Rough figures, taken from calculations and perturbed at random.

[approximate HSE] The charge-state transition level (+/0) under the CBM for a defect pair of hydrogen at an interstitial site and a magnesium-on-boron substitution (Hᵢ–Mg_{B}) in h-boron nitride (P6₃/mmc) is about 5.22 eV.
The approximate HSE data give the charge-state transition level (0/2-) under the CBM for a strontium-on-hafnium substitution (Sr_{Hf}) in monoclinic hafnium(IV) oxide (P2₁/c) (remark: the host may rearrange around Sr_Hf(0)) as about 4.08 eV.
Modelling a defect pair of nitrogen at an interstitial site and a tantalum-on-hafnium substitution (Nᵢ–Ta_{Hf}) in monoclinic hafnium(IV) oxide (P2₁/c) (remark: Ta_Hf–N_i can rearrange into a lower defect) with approximate HSE, one finds that the charge-state transition level (3+/2+) under the CBM is 3.63 eV.
When a defect pair of a zinc-on-aluminum substitution and a carbon-on-aluminum substitution (Zn_{Al}–C_{Al}) in alpha-aluminum(III) oxide (remark: C_Al–Zn_Al(-3) has rearranged away from the named sites; the host may rearrange around C_Al–Zn_Al(-3)) is treated with approximate HSE, the charge-state transition level (2-/3-) under the CBM is about 2.1 eV.
Question: For a vacancy of Zn next to interstitial H in InGaZnO4 (P2/m, an ordered alloy) (remark: the host may rearrange around v_Zn–H_i(+1)), what is the charge-state transition level (+/-) under the CBM in approximate HSE? Answer: about 2.50 eV.
Method: approximate HSE; property: charge-state transition level (0/-) under the CBM; structure: a defect pair of a zirconium-on-hafnium substitution and a strontium-on-hafnium substitution (Zr_{Hf}–Sr_{Hf}) in monoclinic hafnium(IV) oxide (P2₁/c); value: about 4.15 eV.
The approximate HSE charge-state transition level (0/2-) under the CBM for F on O's site next to La on Hf's site in HfO2 (Pca21) is 0.64 eV.
Applied to a defect pair of a fluorine-on-oxygen substitution and a boron-on-silicon substitution (F_{O}–B_{Si}) in disilicon dinitride oxide (Si₂N₂O) (Cmc2₁) (remark: B_Si–F_O(-2) is lower with its parts further apart; the host may rearrange around B_Si–F_O(-2)), approximate HSE gives the charge-state transition level (0/2-) under the CBM as 1.4 eV.
With exchange and correlation described by approximate HSE, the charge-state transition level (+/0) under the CBM for an oxygen vacancy defect (Vac_{O}) in C-type yttrium sesquioxide is 1.5 eV.
Next is a defect pair of the oxygen self-interstitial and a zirconium-on-lanthanum substitution (Oᵢ–Zr_{La}) in A-type lanthanum sesquioxide, where approximate HSE puts the charge-state transition level (+/-) under the CBM at 3.04 eV.
[approximate HSE] The charge-state transition level (2+/+) under the CBM for a defect pair of hydrogen at an interstitial site and a lanthanum-on-hafnium substitution (Hᵢ–La_{Hf}) in o-hafnium(IV) oxide (Pca2₁) (remark: the host may rearrange around La_Hf–H_i(+2)) is 5.5 eV.
For the charge-state transition level (4+/3+) under the CBM of Al on Zr's site next to N on O's site in HfZrO4 (Pc, an ordered alloy) (remark: the host may rearrange around Al_Zr–N_O(+4)), approximate HSE yields 4.26 eV.
The approximate HSE result for the charge-state transition level (4+/2+) under the CBM of a defect pair of an oxygen vacancy defect and an oxygen vacancy defect (Vac_{O}–Vac_{O}) in rhombohedral lanthanum aluminium oxide is 2.00 eV.
Result for a defect pair of a substitutional oxygen atom and a substitutional magnesium atom (O_{C}–Mg_{C}) in cubic diamond (carbon), approximate HSE level, charge-state transition level (2+/+) under the CBM: 5.3 eV.
